Read every value below as a machine-learned estimate of what the stated method would give, not as a calculation or measurement. Some random noise has been added.

Method: ML-predicted HSE06; property: defect-pair binding energy; structure: substitutional Na adjacent to the Al_Si substitutional defect in silicon (remark: all defects neutral); value: 1.3 eV.
For the complex binding energy (sum of the two neutral formation energies minus that of the neutral pair) of Al at an interstitial site as a nearest neighbour of Sb on the Si sublattice in Si, ML-predicted HSE06 yields 0.0 eV.
Method: ML-predicted HSE06; property: neutral binding energy (referenced to the two isolated neutral defects, positive if pairing is favoured); structure: Zn at a site normally held by Si and a single Mg atom replacing Si side by side in Si (Fd-3m); value: about 1.29 eV.
The ML-predicted HSE06 pair binding strength (energy by which the neutral pair lies below its separate neutral constituents) for a pair of adjacent defects in SiGe, ordered as zinc blende (the real alloy is random) comprising a single Au atom replacing Si and As on the Si sublattice is about 1.0 eV.
